Machine-learning estimates for possibly hypothetical materials (not calculations).

At the ML-DFT (r2SCAN) level, Ge2Cu2TiS4 (I-42m) shows a hole-polaron binding energy Eb of 12.9 meV. According to ML-r2SCAN+rVV10 and r2SCAN, Cs2GeSe2S (R3) has a hole-polaron binding energy Eb of 100 meV. According to ML-DFT (r2SCAN), strontium hexaaluminate (SrAl12O19) has a hole-polaron binding energy Eb of 385 meV. At the ML-DFT (r2SCAN) level, Ac2InSbO7 (Imma, No. 74) shows a hole-polaron binding energy Eb of 210 meV.